# Neural-network predictions for materials that may not exist (not calculations)

We ran ML-r2SCAN meta-GGA on Cu4Se3S (Pmn21, No. 31) and found that its shear modulus of elasticity is 13.6 GPa.